| Formula | Symmetry | Case | Theory | Remark | Result |
|---|---|---|---|---|---|
| Ba8Sb5Cl | Pm-3m | - | ML-DFT-HSE06 | - | estimated E_gap 1.1 eV |
| titanium sodium oxide glass (Na/(Ti+Na) = 0.41) | - | - | ML-DFT-r2SCAN | a learned potential made the glass | total dielectric constant (electronic + ionic) 18 |
| SiTiON glass (31 at.% Si, 5.5 at.% Ti, 44.4 at.% O and 19 at.% N) | - | - | an ML model of a learned potential | - | density ρ 2.7 g cm⁻³ |
| CuMgGaSe3 | Cm | - | ML-DFT-r2SCAN | - | electronic part of the relative permittivity at the r²SCAN level 7.2 |
| orthorhombic perovskite yttrium scandate (001) covered by orthorhombic silicon disulfide (010) | - | - | ML-r²SCAN+rVV10 | this method failed a lab check | work of separation W_sep 0.3 J/m^2 |
| SrLaAgTe3 | P21/m | Sr on La's site, in the growth that favours it most | ML-r²SCAN+rVV10 with HSE06 band edges | further charges may be stable | formation energy ΔE_f with the Fermi level at the center of the bandgap 0.3 eV |
| Bi2Ge3O9 | P6_3/m, no. 176 | Ba incorporated on the Bi sublattice (Ba_Bi) | ML-r²SCAN with HSE06 band edges | further charges may be stable | E(0/−) - E_VBM 0.9 eV |
| Ba4AsPS | Cmcm, no. 63 | - | ML-r²SCAN+rVV10 | - | CBM effective mass 0.4 m₀ |
| CoMnSe3 | P-3, no. 147 | - | ML-r²SCAN+rVV10 | without LO-TO splitting | highest-frequency Γ mode without LO–TO splitting 256 cm^-1 |
| CoGa3/gallium phosphide (001) contact | - | - | ML-DFT-r2SCAN | - | specific interface energy γ_i 0.9 J/m^2 |
| Na | P63/mmc | dilute Zr solute | ML-DFT-r2SCAN | - | enthalpy of solution from the pure element 1.5 eV |
| chalcopyrite copper aluminum ditelluride (110)/tetragonal InGaAs2(100) [zincblende (110)] interface | - | - | ML-r²SCAN+rVV10 with HSE06 band edges | - | ΔE_v (CuAlTe2 relative to InGaAs2) -0.2 eV |
| Ba5Sr3AlPd3Au | P6_3/m, no. 176 | - | ML-r²SCAN+rVV10 | - | estimated E_gap 0.0 eV |
| MgSiO3 | C2/c, no. 15 | Al incorporated on the Mg sublattice (Al_Mg), growth conditions giving the lowest defect formation energy | ML-r²SCAN with HSE06 band edges | further charges may be stable | formation energy ΔE_f with the Fermi level at the center of the bandgap -0.3 eV |
| Mg5Sr2O8 | Immm | (001) surface | ML-DFT-r2SCAN | - | γ_surf 0.9 J/m^2 |
| TaMnNbCo9 | P4/mmm | - | ML-DFT-r2SCAN | - | ω_p 3.3 eV |
| Mg2NiBe2Te5 | C2, no. 5 | N incorporated on the Te sublattice (N_Te) | an ML model of the study of a defect (r²SCAN+rVV10, against HSE06's band edges, with one trapped carrier's self-interaction removed) | further charges may be stable | formation energy of the defect with the Fermi level at mid-gap, under growth conditions that favour it 2.6 eV |
| Hg0.625Zn0.375S0.8125Te0.1875/Cd0.9375Zn0.0625S interface on InP(001) | - | - | ML-HSE06+SOC | this method failed a lab check | ΔE_v (Hg0.625Zn0.375S0.8125Te0.1875 relative to Zn0.0625Cd0.9375S) 0.8 eV |
| Ga0.6875In0.3125Sb/AlSb0.5As0.5 interface on In0.9125Al0.0875As(001) | - | - | ML-HSE06+SOC | this method failed a lab check | ΔE_v (In0.3125Ga0.6875Sb relative to AlAs0.5Sb0.5) 0.8 eV |
| Cu2NiGeO5 | C2/m, no. 12 | at a temperature of 300 K | ML-r²SCAN+U | - | isotope-pure lattice thermal conductivity (LTC) 9 W/m·K |
| MgNi2Sc8O15 | Cmc2_1, no. 36 | - | ML-r²SCAN+U | - | estimated E_gap 3.7 eV |
| orthorhombic antiperovskite Ca3GeO | Pnma, no. 62 | neutral O vacancy (V_O), O-rich chemical potentials | ML-DFT-r2SCAN | - | defect formation energy 7.3 eV |
| orthorhombic ScAlN2(010) [wurtzite (10-10)] covered by orthorhombic AuSn4(001) | - | - | ML-r²SCAN+rVV10 | this method failed a lab check | work of separation W_sep 1.5 J/m^2 |
| Si-Ge-O glass (cation ratio Si:Ge = 93:7) | - | - | ML-DFT-r2SCAN | a learned potential made the glass | total dielectric constant (electronic + ionic) 3.9 |